# Predictions of a model fitted to DFT for known or invented materials (not simulated directly)

Q: What does ML-RPBE give for the (20-1) surface of Ta2CuZn2 (C2/m)?
A: The adsorption energy of H by RPBE is -0.49 eV.

Q: What does an ML model of the study of adsorption in HSE06+D4 (starting from r2SCAN's structures) give for the SnZn$_2$S$_4$ (102) surface (I$\bar{4}$2m)?
A: The adsorption energy of O by HSE06+D4 is 2.32 eV.

Task: estimate the ML-RPBE result for the CaBaSi (001) surface (Pnma).
Answer: adsorption energy of O by RPBE -1.45 eV

Q: What does an ML model of the study of adsorption in HSE06 (starting from r2SCAN's structures) give for the (010) surface of TcPd (Pnma)?
A: The adsorption energy of O by HSE06 is -0.31 eV.